These calculated values have been blurred a little, so none is exact.

Our approximate DFT-r2SCAN estimate of the segregation energy from bulk Ge for In in place of Ge or Si at the interface of Ge on Si(111) (1.95×10¹⁴ per cm²) is about 0.08 eV.
Property: segregation energy from bulk Si; system: a substitutional Zn impurity (Ge or Si site) at the Si0.5Ge0.5-on-Si(001) interface (at a coverage of 1.69 × 10¹⁴ atoms cm⁻²) (remark: the alloy is an ordered stand-in); approximate DFT-r2SCAN value: about -0.5 eV.
When O in place of N at the interface of In0.25Ga0.75N on GaN(0001) (0.95×10¹⁴ per cm²) is treated with approximate DFT-r2SCAN, the interfacial segregation energy relative to bulk In0.25Ga0.75N is -0.1 eV.
Here the interfacial segregation energy relative to bulk GaN for the Al0.25Ga0.75N/GaN(0001) heterojunction with an interfacial O_N defect (at a coverage of 0.95 × 10¹⁴ atoms cm⁻²) is given by approximate DFT-r2SCAN as 0.01 eV.
Evaluating the interfacial segregation energy relative to bulk GaAs for Sc in place of Ga or In at the interface of In0.25Ga0.75As on GaAs(001) (1.56×10¹⁴ per cm²) with approximate DFT-r2SCAN gives -0.3 eV.
Here the segregation energy from bulk Si for the Cu interstitial at the interface between the Si layer and the underlying Si0.75Ge0.25(001) (at a coverage of 1.66 × 10¹⁴ atoms cm⁻²) (remark: the alloy is an ordered stand-in) is given by approximate DFT-r2SCAN as -0.04 eV.
For the segregation energy from bulk Si for a substitutional S impurity (Ge or Si site) at the Si0.75Ge0.25-on-Si(110) interface (at a coverage of 1.19 × 10¹⁴ atoms cm⁻²) (remark: the alloy is an ordered stand-in), the approximate DFT-r2SCAN value is about 0.0 eV.
As for the In0.5Al0.5P/In0.5Ga0.5P(001) heterojunction with an interfacial As_P defect (at a coverage of 1.55 × 10¹⁴ atoms cm⁻²), the interfacial segregation energy relative to bulk In0.5Al0.5P with approximate DFT-HSE06 comes out at -0.1 eV.
The value we adopt for the approximate DFT-r2SCAN interfacial segregation energy relative to bulk GaAs of C in place of As at the interface of Al0.5Ga0.5As on GaAs(001) (1.56×10¹⁴ per cm²) is -0.22 eV.
Density functional theory with approximate DFT-r2SCAN puts the segregation energy from bulk Ge for interstitial O at the Ge/Si(110) interface (at a coverage of 0.8 × 10¹⁴ atoms cm⁻²) at about -1.60 eV.
Here the interfacial segregation energy relative to bulk InP for Ga- or In-site Mn at the In0.5Ga0.5As-on-InP(001) interface (at a coverage of 1.43 × 10¹⁴ atoms cm⁻²) is given by approximate DFT-r2SCAN as 0.0 eV.
For Al- or In-site Ga at the In0.5Al0.5As-on-InP(001) interface (at a coverage of 1.43 × 10¹⁴ atoms cm⁻²), the approximate DFT-r2SCAN interfacial segregation energy relative to bulk InP is -0.07 eV.
For O as an interstitial at the interface of Ge on Si(110) (1.59×10¹⁴ per cm²), we find the approximate DFT-HSE06 segregation energy from bulk Si to be 0.0 eV.
